NaErP₄O₁₂ [P2₁/c], Na vacancy (Vac_Na) diffusion, ion charge: 2, path: the easiest; ML-r2SCAN on a learned potential's paths; migration barrier: 1.2 eV
CsScO₂ [I4̄2d], Sc vacancy (Vac_Sc) diffusion, ion charge: 2, path: the easiest; ML-r2SCAN on a learned potential's paths; migration barrier: 1.7 eV
YAlSe₃ [Pm], interstitial Y (Yᵢ) diffusion, ion charge: 3, path: the easiest; ML-HSE06 on a learned potential's paths; migration barrier: 1.3 eV
AgNiGa [Pnma], interstitial Ga (Gaᵢ) diffusion, path: the easiest; ML-r2SCAN on a learned potential's paths; migration barrier: 0.4 eV
BaZnSn₄ [Pmma], interstitial Sn (Snᵢ) diffusion, path: the easiest; ML-r2SCAN on a learned potential's paths; migration barrier: 0.1 eV
Cs₂PdPt₂S₄ [Fmmm], Cs vacancy (Vac_Cs) diffusion, ion charge: 2, path: the easiest; ML-r2SCAN+rVV10 on a learned potential's paths; migration barrier: 0.7 eV
ordered Hf₃Si₀.₅Ge₁.₅ [C2/m], interstitial Hf (Hfᵢ) diffusion, path: the easiest; ML-r2SCAN on a learned potential's paths; migration barrier: 0.8 eV
Pt₂ZrIn [P6₃/mmc], Zr vacancy (Vac_Zr) diffusion, path: the easiest; ML-r2SCAN on a learned potential's paths; migration barrier: 2.4 eV
Ir2MoO7 [P21], O migration by the vacancy mechanism, path: the easiest; ML-r2SCAN+rVV10 on a learned potential's paths; migration barrier: 1.8 eV
RbKMnV2O7 [P42/mnm], O migration by the vacancy mechanism, charge: -2, path: the easiest; ML-r2SCAN+U on a learned potential's paths; migration barrier: 0.6 eV
AgAl₃As₂S₂ [P4̄m2], Ag vacancy (Vac_Ag) diffusion, ion charge: 1, path: the easiest; ML-r2SCAN+rVV10 on a learned potential's paths; migration barrier: 0.5 eV
RhPt [P6₃/mmc], Rh vacancy (Vac_Rh) diffusion, path: the easiest; ML-r2SCAN on a learned potential's paths; migration barrier: 1.6 eV
Li₈TaSb₇O₂₄ [R3], interstitial Li (Liᵢ) diffusion, ion charge: 1, path: the easiest; ML-HSE06 on a learned potential's paths; migration barrier: 0.9 eV
In2SiO5 [P21/c], In migration by the vacancy mechanism, charge: 3, path: the easiest; ML-r2SCAN on a learned potential's paths; migration barrier: 1.7 eV
Ca₂Cd₃O₅ [Cmmm], O vacancy (Vac_O) diffusion, ion charge: -2, path: the easiest; ML-HSE06 on a learned potential's paths; migration barrier: 1.1 eV
HfCoP [Pnma], Co migration by the interstitial mechanism, path: the easiest; ML-r2SCAN on a learned potential's paths; migration barrier: 1.7 eV
MgB₄As₄Se [R3m], Mg vacancy (Vac_Mg) diffusion, ion charge: 2, path: the easiest; ML-HSE06 on a learned potential's paths; migration barrier: 1.3 eV
ordered Zr₀.₇₅Ti₀.₂₅Os [Pm3̄m], Os vacancy (Vac_Os) diffusion, path: the easiest; ML-r2SCAN on a learned potential's paths; migration barrier: 3.8 eV
ZnSiO₃ [P1̄], Zn vacancy (Vac_Zn) diffusion, ion charge: 2, path: the easiest; ML-HSE06 on a learned potential's paths; migration barrier: 0.8 eV
Y₃Ni₇Bi₈B₈ [I4̄], interstitial B (Bᵢ) diffusion, path: the easiest; ML-r2SCAN on a learned potential's paths; migration barrier: 0.9 eV
Y₂InAu₃O₉ [Cm], O vacancy (Vac_O) diffusion, ion charge: -2, path: the easiest; ML-r2SCAN on a learned potential's paths; migration barrier: 1.1 eV
Bi₂Se₃ [P4̄2₁c], Bi vacancy (Vac_Bi) diffusion, ion charge: 3, path: the easiest; ML-r2SCAN on a learned potential's paths; migration barrier: 1.0 eV
K₂AgAs [Cmcm], Ag vacancy (Vac_Ag) diffusion, ion charge: 1, path: the easiest; ML-r2SCAN+rVV10 on a learned potential's paths; migration barrier: 1.1 eV
zinc-blende MgS, S vacancy (Vac_S) diffusion, ion charge: -2, path: the easiest; ML-r2SCAN+rVV10 on a learned potential's paths; migration barrier: 1.4 eV